In20Cr6ScZr3Ce18 in Immm, orthorhombic
functional: ML-r²SCAN
plasma energy: 1.36 eV

SrMgNi2Zn4 in Amm2
functional: ML-r²SCAN
plasma energy: 4.62 eV

ordered Sn1.5Ge1.5Sb3Te2Au2 in Cm, monoclinic
functional: ML-r²SCAN
plasma energy: 2.16 eV

La3SiGa in Pnma, orthorhombic
functional: ML-r2SCAN+rVV10
plasma energy: 1.21 eV

In4PdY in P4/mmm, tetragonal
functional: ML-r²SCAN
plasma energy: 4.98 eV

AgCa4SN in Cmcm, orthorhombic
functional: ML-r²SCAN
plasma energy: 2.13 eV

AlBi4La2Sb3 in P2_12_12, orthorhombic
functional: ML-r²SCAN
plasma energy: 3.33 eV

Pt3Pd3Li in P4/ncc, tetragonal
functional: ML-r2SCAN+rVV10
plasma energy: 5.02 eV

TbNdCa3Te3Se2 in R3m, rhombohedral
functional: ML-r²SCAN
plasma energy: 2.63 eV

Ta2Mn6V3MoPt4 in R3m
functional: ML-r²SCAN
plasma energy: 2.21 eV

Mg2Ru3Ag in R3
functional: ML-r²SCAN
plasma energy: 3.48 eV

Mn8Nb in I4/mmm, tetragonal
functional: ML-r²SCAN
plasma energy: 3.08 eV